Learned estimates of DFT results for possibly hypothetical materials.

Calculations on the (0001) facet of rhombohedral SrScRhS4 (R3m) with ML-r²SCAN yield a γ_surf of 0.67 J m-2.
Calculations on the (111) facet of monoclinic ordered Sr3As0.5P1.5 (P2_1/c) with ML-r2SCAN+rVV10 yield a γ_surf of 0.69 J m-2.
Calculations on the (110) facet of tetragonal Mn2GeO6 (P4_2/mnm) with ML-r²SCAN yield a γ_surf of 1.18 J m-2.
Calculations on the (101) surface of La2Mg3Ag2 (C2/m) with ML-r²SCAN yield a γ_surf of 0.90 J m-2.
With ML-r²SCAN, we obtain for the (11-20) facet of rhombohedral Y2FeAl3 (R-3m) a γ_surf of 1.48 J m-2.
With ML-r²SCAN, we obtain for the (01-11) surface of TiRe4B3TeAu3 (P-3) a γ_surf of 1.23 J m-2.
Calculations on the (100) surface of ZrFeNiAl (F-43m) with ML-r²SCAN yield a γ_surf of 2.32 J m-2.
Calculations on the (01-15) surface of SrZrTiTaN4 (R3m) with ML-r2SCAN+D4 yield a γ_surf of 1.35 J m-2.